Estimated by a model fitted to DFT

Within ML-estimated r2SCAN+rVV10, tetragonal CuAu (101)/tetragonal zirconium trialuminide (001) is found to have an ideal work of separation of 2.98 J m⁻².
α-Al (111)/tetragonal PaAs₂ (001) was studied in ML-estimated r2SCAN+rVV10, where its ideal work of separation equals 1.25 J m⁻².
Within ML-estimated r2SCAN+rVV10, a lead (001)/lanthanum indate (100) stack (remark: this method failed a lab check: a work of adhesion's change between two substrates) is found to have an ideal work of separation of 0.64 J m⁻².
Within ML-estimated r2SCAN+rVV10, hexagonal nickel antimonide (101̄0)/tetragonal Sr₃Ti₂O₇ (001) (remark: this method failed a lab check: work of separation) is found to have an ideal work of separation of 0.65 J m⁻².
Within ML-estimated r2SCAN+rVV10, Fd-3m LaNi2(100) on P21/c HfO2(10-1) (remark: this method failed a lab check: work of separation) is found to have an ideal work of separation of 1.86 J m⁻².
cubic silicon (110)/orthorhombic InGaN₂ (100) [wurtzite (11-20)] was studied in ML-estimated r2SCAN+rVV10, where its ideal work of separation equals 2.46 J m⁻².
monoclinic Ta₂Te₃ (201̄)/tetragonal Na₂HgO₂ (001) was studied in ML-estimated r2SCAN+rVV10 (remark: this method failed a lab check: work of separation), where its ideal work of separation equals 0.26 J m⁻².
Within ML-estimated r2SCAN+rVV10, D03 LaMg₃ (100)/cubic lanthanum aluminate (110) (remark: this method failed a lab check: work of separation) is found to have an ideal work of separation of 1.29 J m⁻².